Estimated by a model fitted to DFT

Calculations on Rb₂SnCl₆(110)/Ca₂GeO₄(100) with ML-r2SCAN+rVV10 yield a work of separation of 0.48 J/m².
Calculations on cubic TaN(100)/BP(110) with ML-r2SCAN+rVV10 (remark: this method failed a lab check: work of separation) yield a work of separation of 2.49 J/m².
With ML-r2SCAN+rVV10, we obtain for P-3m1 HfTe2(0001) on I41/amd CaCrO4(110) (remark: this method failed a lab check: work of separation) a work of separation of 0.23 J/m².
With ML-r2SCAN+rVV10, we obtain for SrMoO₄(112) covered by Ir(001) (remark: this method failed a lab check: a work of adhesion's change between two substrates) a work of separation of 0.97 J/m².
With ML-r2SCAN+rVV10, we obtain for Pnma SrNbO3(010) on R-3m Bi(0001) a work of separation of 0.85 J/m².
With ML-r2SCAN+rVV10, we obtain for Fm-3m Rh(111) on Fd-3m HfW2(110) a work of separation of 5.78 J/m².
With ML-r2SCAN+rVV10, we obtain for Im-3m Nb(110) on Fm-3m TaN(100) a work of separation of 3.28 J/m².
Calculations on TiAl(101) on V2C(111) (ζ-Fe2N structure) with ML-r2SCAN+rVV10 (remark: this method has passed no lab check, and failed one on pairs that react) yield a work of separation of 3.58 J/m².
Calculations on tetragonal MoO₂(001)/BaCl₂(100) with ML-r2SCAN+rVV10 (remark: this method failed a lab check: work of separation) yield a work of separation of 0.75 J/m².
Calculations on V₆Si₅(010)/KPrO₂(10-14) with ML-r2SCAN+rVV10 (remark: this method failed a lab check: work of separation) yield a work of separation of 1.05 J/m².
With ML-r2SCAN+rVV10, we obtain for Pm-3m TaIr3(110) on Cmcm TaB(010) a work of separation of 5.7 J/m².
With ML-r2SCAN+rVV10, we obtain for Ni₂B(110)/Ni₃Se₂(10-11) a work of separation of 2.42 J/m².